Estimates, from a fitted model

For each compound: ML-estimated formation enthalpy per atom [eV per atom]; ML-estimated mean atomic volume [Å³]; ML-estimated melting point [K]; ML-estimated Debye temperature [K]; ML-estimated heat conductivity [W/(m K)]
Ga₅Si₃, -0.04, 19.14, 621, 340, 22
MgH₁.₆F₀.₄, -1.0, 9.87, 1140, 700, 7.4
Rb₂YH₅, -0.43, 19.25, 938, 260, 2.4
monoclinic Y₂O₂C₂ (C2/m), -2.3, 14.39, 1997, 380, 7.2
rhombohedral Y₂Cu₁₇ (R3̄m), -0.14, 13.72, 1310, 340, 64
Se51Zr14, -1.1, 24.3, 1294, 220, 2.7
Zr₂Hg, -0.24, 21.9, 1641, 260, 20
CdMo, 0.21, 17.93, 1514, 300, 41
GdTa, 0.03, 24.4, 1903, 200, 14
RbSe, -1.1, 39.7, 883, 150, 0.8
Cl₂O₅, -0.03, 15.87, 240, 210, 2.2
Na2FeO2, -1.6, 13.43, 1219, 400, 3.3
Mn₆O₁₃, -1.8, 9.64, 1701, 680, 18
EuHg₆S₄F₆, -1.4, 19.09, 921, 170, 0.72
Sr₂CoN₂, -0.68, 18.76, 1494, 320, 3.5
Sn₀.₇₇In₀.₂₃S, -0.54, 24.3, 1043, 220, 0.9
Mn2GeO6, -1.9, 9.42, 1577, 680, 12
HoMnC, -0.44, 14.81, 1908, 340, 7.0
Ca₃P₂, -1.3, 27.0, 1817, 360, 3.9
Ti₃O₂, -2.3, 11.40, 2313, 610, 6.7
Ca₃Ta₂Br₁₆, -1.6, 32.2, 734, 130, 0.65
KCaPb₂F₁₁, -2.6, 15.93, 787, 210, 1.0
CoCl3, -0.9, 21.5, 515, 230, 1.9
Cu₅Ca₃O₈, -1.7, 12.06, 1495, 360, 5.5
Rb₉Ag₃SH₂O₁₀, -1.4, 20.6, 785, 180, 0.63
Ga2CuO4, -1.9, 10.30, 1599, 520, 6.2
Mg₃Tl₃Br₂Cl₁₁, -1.5, 28.3, 588, 160, 0.67
RbH₂ClO, -1.5, 18.12, 550, 210, 1.0
CaZn6O8, -2.0, 12.45, 1892, 400, 7.1
Nd₄Se₃P₂, -2.0, 26.8, 1995, 260, 1.9
K₂Sb₃, -0.39, 38.1, 802, 160, 1.1
AgAl(GeS₃)₂, -0.66, 22.0, 1022, 260, 0.9